# Neural-network predictions for real and hypothetical materials (not first-principles results)

| crystal | space group | system | theory | remark | result |
|---|---|---|---|---|---|
| amorphous Al52Si29Ta19 oxide | - | - | ML-r2SCAN | a learned potential made the glass | energy of formation -3.01 eV atom⁻¹ |
| AgAu4Al | Cmmm | - | ML-r2SCAN | - | Drude plasma frequency 7.77 eV |
| Sc3Ir2Si4 | C2/m | - | ML-r2SCAN | - | bulk modulus B 143 GPa |
| Ag2Ta6N5 | P-3m1 | (10-13) face | ML-r2SCAN | - | workfunction 3.86 eV |